Please note that all values here are machine-learned estimates of the indicated method's results, not actual calculations or measurements. Some random noise has been added.

The ML-HSE06 incremental interstitial binding energy for an extra Pd atom between lattice sites attached to a complex of one vacancy and four C on adjoining lattice sites in Ge (remark: all defects neutral) is 2.5 eV.
Estimated relaxed separation work (lower of the values for leaving the impurity on the film or on the substrate) for the Be(0001)/B-ended TaB2(0001) (aluminium diboride type) boundary decorated with 12.1 atoms/nm² of S (remark: not checked against measurements) (ML-r2SCAN): 0.5 J m-2.
Based on ML-HSE06, the association energy for neutral pair from neutral constituents (isolated defects minus complex) for Si on Ca's site next to interstitial Nb in CaF2 (Fm-3m) is estimated at about 0.88 eV.
Next is an O vacancy paired with substitutional Ca on the In site in indium gallium zinc oxide (P2/m, ordered alloy phase), where ML-HSE06 puts the binding energy (positive if they attract) (between neutral defects) at 2.8 eV.
For the interfacial segregation energy (energy at the preferred interface site, taking the semiconductor interior as zero) for a single B interstitial where YGe meets Si(111) (remark: an idealized interface), the ML-r2SCAN value is -2.9 eV.
Method: ML-r2SCAN; property: relaxed work of separation (impurity left on the energetically preferred surface); structure: the Mg(0001)/TiC(001) (rock salt type) interface after the addition of Cl at 5.8 atoms per nm² (remark: not checked against measurements); value: 0.8 J m-2.
In this work, the Eb (energy cost of separating the pair) for neutral pair from neutral constituents for Ca on Hf's site next to interstitial H in monoclinic HfO2 (P21/c) at the ML-HSE06 level is 5.5 eV.
The ML-HSE06 functional places the binding energy (neutral pair from neutral constituents, energy cost of separating the pair) for Mn on Si's site next to interstitial Ru in diamond cubic Si (Fd-3m) at 2.0 eV.
